Values estimated by a neural network for known or invented materials (not calculations).

CoO₅SbSr in C2/c by ML-r²SCAN+U (remark: without LO-TO splitting) => top zone-centre optical mode 794 cm⁻¹
barium gold nitride (BaAuN) in C2/m by ML-r²SCAN (remark: without LO-TO splitting) => top zone-centre optical mode 1339 cm⁻¹
nickel plutonium oxide (Ni₂Pu₃O₈) in Pmn2₁ by ML-r²SCAN+U (remark: without LO-TO splitting) => top zone-centre optical mode 613 cm⁻¹
actinium manganese gallium selenide (Ac₃MnGa₅Se₁₄) in P321 by ML-r²SCAN+U (remark: without LO-TO splitting) => top zone-centre optical mode 285 cm⁻¹
Cd₃Mo₃Na₂O₂₀Ti₃ in Fmm2 by ML-r²SCANh (remark: without LO-TO splitting) => top zone-centre optical mode 997 cm⁻¹
As₄BaNiO₁₂ in C2/c by ML-r²SCAN+U (remark: without LO-TO splitting) => top zone-centre optical mode 939 cm⁻¹
BaGa2O2 in P-3m1 by ML-r²SCAN (remark: without LO-TO splitting) => top zone-centre optical mode 532 cm⁻¹
aluminum chromium molybdenum oxide (Al₂CrMoO₆) in P3̄m1 by ML-r²SCAN (remark: without LO-TO splitting) => top zone-centre optical mode 780 cm⁻¹
Sr2V2As3 in C2/m by ML-r²SCAN (remark: without LO-TO splitting) => top zone-centre optical mode 301 cm⁻¹
Bi₂Ca₃H₄Mo₂O₁₂ in P4̄ by ML-r²SCAN+rVV10 (remark: without LO-TO splitting) => top zone-centre optical mode 3264 cm⁻¹
CoF₄N₂ in C2/m by ML-r²SCAN+U+rVV10 (remark: without LO-TO splitting) => top zone-centre optical mode 2516 cm⁻¹
zinc gallium aluminum telluride (ZnGaAlTe₄) in I4̄ by ML-r²SCANh (remark: without LO-TO splitting) => top zone-centre optical mode 312 cm⁻¹